These calculated values have been blurred a little, so none is exact.

Based on approximate r²SCAN, the change in band lineup (Al$_{0.25}$Ga$_{0.75}$As minus GaAs) for a substitutional B impurity (Al or Ga site) at the Al$_{0.25}$Ga$_{0.75}$As/GaAs(001) interface (0.78×10¹⁴ per cm²) is estimated at 0.0 eV.
For the rhombohedral AlF$_3$(10$\bar{1}$4)/tetragonal CuInSe$_2$(110) heterointerface, the valence band discontinuity ΔE$_v$ (positive if higher in the film) expected from approximate r²SCAN+rVV10 with HSE06 band edges is about -7.11 eV.
The approximate r²SCAN energy at the top of the highest solute-atom jump for $\mathrm{V_{In}}$-mediated $\mathrm{Ca_{In}}$ diffusion in InP (indium(III) phosphide) (-4 charge state) (remark: The guest and the vacancy have formal charges of one sign, so they may repel, and be kept together only by the definition) is 0.54 eV.
According to approximate HSE, the binding energy for neutral pair from neutral constituents (positive means attraction) for the nitrogen–hydrogen complex ($\mathrm{N_{O}}$–$\mathrm{H_{i}}$) in polar orthorhombic hafnium dioxide (Pca2$_1$, no. 29) equals about 5.17 eV.
Method: approximate r²SCAN with HSE06 band edges; property: p-type barrier height; structure: the ZrPd$_3$/β-Ga$_2$O$_3$(100) interface (remark: this method failed its lab check); value: 3.9 eV.
At the approximate r²SCAN level, the (0/-) defect level above the top of the valence band for indium substituting for hafnium ($\mathrm{In_{Hf}}$) in m-hafnium dioxide is about 0.81 eV.
Approximate r²SCAN+rVV10 with HSE06 band edges conduction band discontinuity ΔE$_c$ (positive if higher in the top layer) for ZrSSe/MoSTe bilayer (remark: unreliable, as it has next to no gap): about -0.86 eV.
The approximate r²SCAN (Ansatz, unrelaxed, k points: 2) data give the ΔE$_{seg}$ (bulk reference) for the P_Si defect at film site 13 of Si/a-Ti$_{0.50}$Si$_{0.50}$ interface sample 8 (coordination environment: 6 Ti, 1 Si) as -1.29 eV.
Property: energy at the top of the highest solute-atom jump; system: $\mathrm{V_{Ga}}$-mediated $\mathrm{Mg_{Ga}}$ diffusion in GaSb (gallium antimonide) (-4 charge state) (remark: The guest and the vacancy have formal charges of one sign, so they may repel, and be kept together only by the definition; In r2SCAN a form with the empty site further from the guest, or the host further rearranged, lies up to 0.1 eV below the lowest compact form; The r2SCAN search in 128 sites also met a path whose top is at only about 1.6 eV); approximate HSE value: 0.88 eV.
The approximate r²SCAN interfacial segregation energy relative to bulk Si$_{0.75}$Ge$_{0.25}$ for the Si$_{0.75}$Ge$_{0.25}$/Si(110) interface containing H interstitials (0.6×10¹⁴ per cm²) (remark: the alloy is an ordered stand-in) is about 0.0 eV.
